{"compound": "AgInSeS", "space_group": "Cc", "system": "Y on Ag's site", "method": "ML-r2SCAN+rVV10 with HSE06 band edges", "remark": "further charges may be stable", "(+1/0) level relative to the valence band maximum [eV]": 1.20}
{"compound": "Al₂₉.₁Mg₈.₁Sr₅.₆O₅₇.₃ glass", "method": "ML-r2SCAN meta-GGA", "remark": "a learned potential made the glass", "predicted E_g including tail states [eV]": 3.91}
{"compound": "SrMnSb₂", "space_group": "P4/nmm", "method": "ML-r2SCAN+rVV10", "plasma frequency ω_p [eV]": 3.70}
{"compound": "(112̄0) BaRa₄CoO₈ surface", "space_group": "P312", "method": "an ML model of the study of adsorption in HSE06 (starting from r2SCAN's structures)", "energy of adsorption of NH₃ from the Heyd–Scuseria–Ernzerhof (HSE06) functional [eV]": -0.98}
{"compound": "Pd₃Sn(111) covered by Bi₂O₂Se(101)", "method": "ML-r2SCAN+rVV10", "remark": "this method failed a lab check", "work of separation (WoS) [J/m²]": 1.03}
{"compound": "P2H12C10Br2O", "space_group": "P3", "system": "(02-21) surface", "method": "ML-r2SCAN+rVV10", "surface energy [J/m²]": 0.11}
{"compound": "amorphous Hf84K8Zr8 oxide", "method": "ML-r2SCAN with HSE06's shift", "remark": "a learned potential made the glass; this method failed a lab check", "predicted E_g (Tauc) [eV]": 5.42}
{"compound": "Hf", "space_group": "P6₃/mmc", "system": "S at infinite dilution", "method": "ML-r2SCAN meta-GGA", "solution energy referenced to the solute's elemental chemical potential [eV]": -0.46}
{"compound": "ZnCuMn₃O₈", "space_group": "R3̄m", "method": "ML-r2SCAN+U", "bulk elastic modulus [GPa]": 133}
{"compound": "NdS(100) covered by 4H SiC(112̄0)", "method": "ML-r2SCAN+rVV10", "remark": "this method failed a lab check", "work of separation (WoS) [J/m²]": 1.82}
{"compound": "hcp Mo", "system": "Cu at infinite dilution", "method": "ML-r2SCAN meta-GGA", "solution energy referenced to the solute's elemental chemical potential [eV]": 0.94}
{"compound": "(110) Hf₈O₂N₃ surface", "space_group": "C2/m", "method": "ML-r2SCAN meta-GGA", "vacuum work function [eV]": 3.36}
{"compound": "ordered ScTe₁.₅Se₁.₅", "space_group": "C2/m", "method": "ML-r2SCAN meta-GGA", "predicted band gap E_g [eV]": 0.00}
{"compound": "Hf5Si3 on Si(001), with segregated B", "method": "ML-r2SCAN meta-GGA", "interfacial energy γ [J/m²]": 0.92}
{"compound": "CuAl₂PC₄", "space_group": "Pmn2₁", "method": "ML-r2SCAN+rVV10", "bulk elastic modulus [GPa]": 188}
{"compound": "crystalline Pd₃Zr on top of amorphous HfO₂, with 2 O/nm² at the interface", "method": "ML-r2SCAN meta-GGA", "remark": "a learned potential made the glass", "work per unit area to separate the interface without relaxation [J/m²]": 3.64}
{"compound": "Cs2Ca3ZrMo2O12", "space_group": "Fm-3m", "method": "ML-r2SCAN+U and HSE06", "static ε_r": 42.1}
{"compound": "VNiAgPt18", "space_group": "Pm-3n", "method": "ML-r2SCAN meta-GGA", "modulus of elasticity in shear [GPa]": 76}
{"compound": "CsScHgTe₃", "space_group": "P1", "method": "ML-r2SCAN+rVV10", "effective mass of electrons [m₀]": 0.84}
{"compound": "Zn2PtO3", "space_group": "Imm2", "method": "ML-r2SCAN meta-GGA", "E_f [eV/atom]": -1.16}
{"compound": "Bi₃Ga on top of amorphous ZrO₂, with 4.5 O/nm² at the interface", "method": "ML-r2SCAN meta-GGA", "remark": "a learned potential made the glass; this method failed a lab check", "eWF [eV]": 4.63}
{"compound": "C₈H₃₄Al₂N₆O₁₆P₄", "space_group": "P1̄", "method": "ML-r2SCAN+rVV10", "modulus of elasticity in shear [GPa]": 13.9}
{"compound": "LaNdCoN₃", "space_group": "Immm", "method": "ML-HSE06 hybrid DFT", "remark": "4f levels left out", "predicted band gap E_g [eV]": 0.00}
{"compound": "MgNi₂Sn₆F₁₈", "space_group": "P1", "method": "ML-r2SCAN+U and HSE06", "optical dielectric constant": 2.91}